Values estimated by a neural network for possibly hypothetical materials (not calculations)

When Nb on Hf's site in HfO2 (space group Pbca) is calculated with ML-hybrid DFT (HSE06) (remark: further charges may be stable), the E(1+/0) - E_VBM is 3.7 eV.

When Fe and Sb on each other's sites in FeSb (space group F-43m) (charge: 0) is calculated with ML-DFT (r2SCAN), the defect formation energy E_form of a closely spaced antisite pair is 3.2 eV.

We ran ML-DFT (r2SCAN) on FKMg₂N₃Ta (space group Amm2, No. 38) (remark: without LO-TO splitting) and found that its top zone-centre optical mode is 810 cm^-1.

We ran ML-DFT (r2SCAN) on Ba₃Ga₅Mg₅Rb₂Zn₁₀ (space group Imm2, No. 44) and found that its ΔHf is -0.2 eV/atom.

We ran ML-r2SCAN+rVV10 on Cs7U7Cu2Ni10S25 (space group R-3m) and found that its ΔHf is -1.3 eV/atom.

We ran ML-r2SCAN+rVV10 on amorphous Sn/Zr-doped Ga₂O₃ (9 cation % Sn and 6 cation % Zr) (remark: a learned potential made the glass) and found that its formation energy per atom is -2.1 eV/atom.

When MgO₈TiV₂ (space group P1̄, No. 2) is calculated with ML-r2SCAN+U and HSE06, the low-frequency dielectric constant is 25.

When the ZnO(101̄0)/LaPd₃ interface is calculated with ML-DFT (r2SCAN), the interfacial energy is -0.8 J/m^2.

When As₂CoO₈Sr (space group C2/m, No. 12) is calculated with ML-hybrid DFT (HSE06), the electronic dielectric constant is 4.1.

We ran ML-DFT (r2SCAN) on CuIn₃Sb₂Se₂ (space group Cm, No. 8) and found that its bulk modulus B0 is 47 GPa.

When crystalline Ir3Zr on amorphous HfO2 with 4.5 O/nm² between them is calculated with ML-DFT (r2SCAN) (remark: a learned potential made the glass), the unrelaxed interfacial separation energy per unit area is 3.6 J/m^2.

We ran ML-DFT (r2SCAN) on AlMnO₅Zr (space group Cmc2₁, No. 36) and found that its electron effective mass m* is 3 mₑ.

We ran ML-DFT (r2SCAN) on SrGeOS2 (space group P212121) and found that its estimated energy band gap is 3.5 eV.

When C₃H₉Cl₃GaSP (space group Cc, No. 9) is calculated with ML-r2SCAN+rVV10, the hole effective mass is 10 mₑ.

We ran ML-hybrid DFT (HSE06) on an antimony-for-tin substitution (Sb_Sn) in Se₂Sn (space group P2₁/c, No. 14) (remark: further charges may be stable) and found that its E(0/1−) - E_VBM is 1.5 eV.

We ran ML-DFT (r2SCAN) on Ni9O14 (space group P-1) (remark: without LO-TO splitting) and found that its top zone-centre optical mode is 680 cm^-1.

When the Ge(111)/VTe₂ interface is calculated with ML-r2SCAN with HSE06 band edges (remark: this method failed a lab check), the ΦBn is 0.6 eV.

When amorphous In60Ge26W14 oxide is calculated with ML-r2SCAN+rVV10 (remark: a learned potential made the glass), the formation energy per atom is -1.9 eV/atom.

We ran ML-DFT (r2SCAN) on Ir₆Ta₂W₆Zr₃ (space group I4/mmm, No. 139) and found that its rigidity modulus is 120 GPa.

When a magnesium-for-copper substitution (Mg_Cu) in As₂CuGa₃Se₂ (space group P4̄m2, No. 115) is calculated with ML-hybrid DFT (HSE06) (remark: further charges may be stable), the E(1+/0) - E_VBM is 1.0 eV.

We ran ML-DFT (r2SCAN) on Ag₃Au₂Ba₃ (space group P6̄2m, No. 189) and found that its bulk modulus B0 is 36 GPa.

When a CoP₄(102̄) slab (space group P2₁/c, No. 14) is calculated with ML-DFT (r2SCAN), the WF is 5.1 eV.

We ran ML-r2SCAN+rVV10 on a-Si₃₃.₄Zn₃.₃O₄₉.₃N₁₃.₉ (remark: a learned potential made the glass) and found that its formation energy per atom is -2.4 eV/atom.

We ran ML-hybrid DFT (HSE06) on antisite sulfur on the platinum sublattice (S_Pt) in KPt₂S₃ (space group R3̄m, No. 166) (remark: further charges may be stable) and found that its E(0/1−) - E_VBM is 1.7 eV.

When Sc3RuC4 on AlAs(001) is calculated with ML-r2SCAN with HSE06 band edges (remark: this method failed a lab check), the ΦBn is 0.5 eV.

When AuCu₆Ga (space group P4/mmm, No. 123) is calculated with ML-DFT (r2SCAN), the ΔHf is -0.1 eV/atom.

When a fluorine-for-oxygen substitution (F_O) in Mo₂O₁₀TiZr (space group P1̄, No. 2) is calculated with ML-r2SCAN+rVV10 with HSE06 band edges (remark: further charges may be stable), the E(0/1−) - E_VBM is 3.9 eV.

We ran an ML model of the study of a defect (r2SCAN, against HSE06's band edges, with one trapped carrier's self-interaction removed) on a sodium-for-aluminum substitution (Na_Al) in ordered In₀.₂₅Al₀.₇₅P (space group P4̄3m, No. 215) (remark: further charges may be stable) and found that its E_form (mid-gap Fermi level, growth conditions favoring the defect) is 2.4 eV.

We ran ML-r2SCANh on Ca₂O₆RhSb (space group P2₁/c, No. 14) and found that its estimated energy band gap is 2.2 eV.

We ran ML-DFT (r2SCAN) on Mn2Nb6Al (space group P-1) and found that its rigidity modulus is 57 GPa.

When an AsIn₃O₃(100) slab (space group Pmm2, No. 25) is calculated with ML-r2SCAN+rVV10, the surface energy γ is 0.7 J/m^2.

We ran ML-r2SCAN+U on Co₃O₁₈PtRu₂Sr₉ (space group C2/c, No. 15) and found that its hole effective mass is 9 mₑ.